Source of all values: a machine-learned model estimating the named method's output, not calculations or measurements. Some random noise has been added.

For the defect-defect binding energy for the Ag adatom in the first coordination shell of a single W adatom in MoSe$_2$ monolayer (remark: all defects neutral), the estimated HSE value is 0.3 eV.
Density functional theory with estimated HSE puts the binding energy (positive if they attract) (between neutral defects) for a pair made of O-site Sb and O-site Te in cubic In₂O₃ at about 0.3 eV.
We consider the complex formed by a Si dopant on a S site and an Ag dopant on a Mo site in 2H-MoS2 (P6_3/mmc), for which the estimated HSE binding energy (> 0 is attractive) for neutral defects is 0.92 eV.
At the estimated HSE level, the pair binding energy (neutral charge states, negative if unbound) for MoTe$_2$ monolayer containing the Cr_Te substitutional defect and an extra Ag atom on the monolayer as nearest neighbours is about 3.1 eV.
For the (Mn_La–Au_i) defect complex in hexagonal La2O3, the pairing energy (neutral defects, energy cost of separating the pair) at the estimated HSE level of theory is 2.0 eV.
Q: What is the estimated HSE binding energy Eb (neutral pair from neutral constituents, energy cost of separating the pair) for a vacancy of La next to interstitial Na in rhombohedral LaAlO3 (R-3c)? A: 8.4 eV.
Within estimated HSE, the pair stabilization energy (energy saved by combining two neutral defects into a neutral complex) for one Si atom in place of a host Te atom and a vacancy on the Te sublattice on neighbouring sites in MoTe$_2$ monolayer comes to about 0.8 eV.
For the pairing energy (> 0 is attractive) for neutral pair from neutral constituents of interstitial Nb next to interstitial Ni in hexagonal La2O3 (P-3m1), estimated HSE yields 1.4 eV.
The estimated HSE prediction for the pairing energy (neutral defects, positive = bound) of the complex formed by interstitial Au and interstitial Ag in β-N4Si3 (P6_3/m) is 2.88 eV.
For Co on Al's site next to interstitial Zn in α-Al2O3 (R-3c), the E_bind for neutral pair from neutral constituents (> 0 is attractive) at the estimated HSE level of theory is about 2.2 eV.
The predicted defect-pair binding energy (all species neutral, positive for attraction) for an added C atom on top of the layer taken up by the S monovacancy in MoS$_2$ monolayer, using estimated HSE, is 3.1 eV.
If you need the binding energy (positive if they attract) (between neutral defects) for Sb on Si's site next to interstitial Ru in Si2N2O (Cmc21), estimated HSE gives 2.3 eV.
Turning to the C$_{Si}$-Ta$_{Si}$ complex in HfSiO$_4$ (hafnium(IV) silicate) (I4$_1$/amd, no. 141), the estimated HSE binding energy (positive if they attract) (between neutral defects) amounts to 1.1 eV.
Within the estimated HSE approximation, the pair binding strength (energy by which the neutral pair lies below its separate neutral constituents) for substitutional Co on the Te site and a single Fe adatom in adjacent positions in the MoTe$_2$ monolayer lattice takes the value about 1.1 eV.
At the estimated HSE level, the E_bind (energy cost of separating the pair) for neutral pair from neutral constituents for an Y dopant on a Sn site neighboring a Br dopant on an O site in rutile SnO2 is about 2.9 eV.
